Machine-learning estimates for real and hypothetical materials (not first-principles results)

[ML-r2SCAN+rVV10] Ni(111) on NbC(110) (rock salt structure) (remark: this method failed a lab check): work of separation = 4.41 J/m²
[ML-r2SCAN+rVV10] Na(110)/BeO(10−10) interface (remark: this method failed a lab check): work of separation = 0.33 J/m²
[ML-r2SCAN+rVV10] NiAl(110)/Ta2C(0001) interface (remark: this method failed a lab check): work of separation = 4.47 J/m²
[ML-r2SCAN+rVV10] Pd(111)/C49-structured TiSi2(001) interface (remark: this method failed a lab check): work of separation = 4.55 J/m²